Estimated by a model fitted to DFT

compound & theory & remark & interfacial work of separation [J m-2] \\
\hline
R-3 BaSnF6(10-10) on Pm-3m Sr3BiN(100) & estimated r2SCAN+rVV10 & - & 1.19 \\
monoclinic Pt6Si5(001) grown on tetragonal scandium vanadate (100) & estimated r2SCAN+rVV10 & this method failed a lab check: work of separation & 1.07 \\
cubic scandium trialuminide (111) grown on cubic titanium nitride (100) & estimated r2SCAN+rVV10 & - & 1.64 \\
P63/mmc PtSb(10-10) on R32 Ni3Se2(10-11) & estimated r2SCAN+rVV10 & - & 0.98 \\
cubic iron(110) grown on tetragonal scandium phosphate (110) & estimated r2SCAN+rVV10 & this method failed a lab check: work of separation & 1.01 \\
face-centered cubic gold(110) grown on D8m pentavanadium trisilicide (110) & estimated r2SCAN+rVV10 & - & 3.54 \\
cubic potassium oxide (111) grown on chalcopyrite-type CuPN2(100) & estimated r2SCAN+rVV10 & - & 1.56 \\
F-43m NiMnSb(110) on R-3m CuGaO2(01-12) & estimated r2SCAN+rVV10 & this method failed a lab check: work of separation & 1.18 \\
hexagonal NbAu2(10-10) grown on tetragonal niobium tetratelluride (111) & estimated r2SCAN+rVV10 & - & 2.88 \\
body-centered cubic sodium(110) grown on 1T-PtTe2(0001) & estimated r2SCAN+rVV10 & - & 0.94 \\
Fm-3m Pd(100) on Pnnm RuSb2(101) & estimated r2SCAN+rVV10 & this method failed a lab check: work of separation & 2.97 \\
rhombohedral PdCoO2(0001) grown on titanium dioxide (101) [P42/mnm] & estimated r2SCAN+rVV10 & this method failed a lab check: work of separation & 2.15 \\
P63/m Si3N4(10-10) on P-3m1 CaCd2As2(0001) & estimated r2SCAN+rVV10 & - & 1.54 \\
cubic cesium auride (110) grown on half-Heusler ZrCoBi(110) & estimated r2SCAN+rVV10 & - & 1.3 \\
hexagonal beryllium(10-10) grown on trigonal Hf2N2S(01-11) & estimated r2SCAN+rVV10 & this method failed a lab check: work of separation & 1.48 \\
B1 potassium iodide (110) grown on monoclinic barium bismuthate (111) & estimated r2SCAN+rVV10 & - & 0.39 \\